formula	symmetry	system	method	remark	result
YMg2ScNi3Pd	Pbcm	(120) surface	ML-DFT (r2SCAN)	-	surface energy per unit area 1.36 J/m²
GaAgSi₂N₄(010) surface	Pc, monoclinic	-	ML-r2SCAN+rVV10	-	ionization potential 5.39 eV
shandite-type SnInCo₃S₂	-	-	ML-hybrid DFT (HSE06)	-	optical dielectric constant 24.2
Mg₆LuKS₈	R3̄m, rhombohedral	temperature: 300	ML-DFT (r2SCAN)	-	isotope-pure κph at room temperature, averaged over directions (BTE, r2SCAN) 10.2 W/(m·K)
junction between KTa₀.₇₅Sb₀.₂₅O₃ and KTaO₃, (001) orientation, at the in-plane lattice constant of KTaO₃	-	-	an ML model of a dielectric-dependent hybrid+SOC	this method failed a lab check	conduction-band offset (second layer minus the first layer) -0.14 eV
Ni₅In₄VTi₂Ta	P1, triclinic	-	ML-DFT (r2SCAN)	-	free-carrier plasma frequency 1.48 eV
two-layer YTe₂S	-	-	ML-r2SCAN+rVV10	this method failed a lab check	energy per unit area required to separate the layers 0.390 J/m²
ScTlTe₂(0001) surface	R3̄m, rhombohedral	-	ML-r2SCAN+rVV10	-	ionization potential 3.54 eV
amorphous As53La47 oxynitride with 16% N	-	-	ML-DFT (r2SCAN)	a learned potential made the glass	estimated gap with tail states 3.09 eV
junction between Hg₀.₂₅Zn₀.₂₅Mg₀.₅Se and AlGaP (56.25% Al), (001) orientation, at the in-plane lattice constant of GaAs	-	-	ML-HSE06+SOC	this method failed a lab check	conduction-band offset (second layer minus the first layer) 0.27 eV
Sm on InGaP2(001)	-	-	ML-DFT (r2SCAN)	-	interface energy E_int -3.68 J/m²
Si₀.₈₄Al₀.₁₆O₀.₄₉₁N₀.₉₅₃ glass	-	-	ML-r2SCAN with HSE06's shift	a learned potential made the glass; this method failed a lab check	estimated Eg (Tauc) 4.96 eV
Mg4Al5Te	C2/m	(10-2) surface	ML-r2SCAN+rVV10	-	surface energy per unit area 0.69 J/m²
P21 Te2O5(001) on Pm-3m YAg(100)	-	-	ML-r2SCAN+rVV10	this method failed a lab check	work per unit area to separate the interface into two free surfaces 4.92 J/m²
VTiMnSe₄	Cm, monoclinic	-	ML-DFT (r2SCAN)	-	bulk modulus 60 GPa
gallium oxide	Pccn, orthorhombic	F at the O position, at the chemical potential limit most favorable to the defect	ML-r2SCAN with HSE06 band edges	further charges may be stable	energy of defect formation with the Fermi level at the gap centre -0.99 eV
ordered In₀.₅Ga₀.₅Te	R3m, rhombohedral	Te/In site exchange, charge: 0	ML-r2SCAN+rVV10	-	formation energy of a pair of neighbouring anti-site defects 2.29 eV
monolayer WSSe (Se side down) on Os(10-10)	-	-	ML-r2SCAN+rVV10 with HSE06 band edges	this method failed a lab check	n-SBH 1.01 eV
(Ga₂O₃)₀.₄₁₈(GeO₂)₀.₂₉₈(WO₃)₀.₂₈₄ glass	-	-	ML-r2SCAN+rVV10	a learned potential made the glass	elastic modulus 64 GPa
Ru₃FeIn₆	R32, rhombohedral	-	ML-DFT (r2SCAN)	-	bulk modulus 116 GPa
NbFeB2	Pnma	(103) surface	ML-DFT (r2SCAN)	-	surface energy per unit area 3.00 J/m²
Ge₄₄Sb₂₂Te₃₄ glass (at.%)	-	-	an ML model of a learned potential	-	mass per unit volume 5.52 g/cm^3
Mg₅Cu₆Ge₃Au₁₀	I4₁/a, tetragonal	-	ML-DFT (r2SCAN)	-	free-carrier plasma frequency 4.34 eV
Ni₈₄Nb₁₆ glass (at.%)	-	-	ML-DFT (r2SCAN)	a learned potential made the glass	density (d) 9.07 g/cm^3
amorphous Ti85Al15 oxynitride with 46% N	-	-	ML-r2SCAN+rVV10	a learned potential made the glass	E_form -2.40 eV per atom
Mn₃Rb₂Te₄	Ibam, orthorhombic	-	ML-r2SCAN+rVV10	-	shear modulus of elasticity 11.4 GPa
Sc6AsNi	R3m	-	ML-DFT (r2SCAN)	-	E_f -0.46 eV per atom
In₂NbHf₃C₂	P3m1, trigonal	-	ML-DFT (r2SCAN)	-	E_f -0.74 eV per atom
Al₂YLa₆(021) surface	C2/m, monoclinic	-	ML-DFT (r2SCAN)	-	surface energy per unit area 0.86 J/m²
amorphous Ge27In21Se52	-	-	ML-r2SCAN+rVV10	a learned potential made the glass	density (d) 5.23 g/cm^3
SrLu2F8	C2/m	-	ML-DFT (r2SCAN)	-	shear modulus of elasticity 40.2 GPa
Mo₃Mg₁₁H₄O₂₂	P222, orthorhombic	-	ML-r2SCAN+rVV10	-	shear modulus of elasticity 64 GPa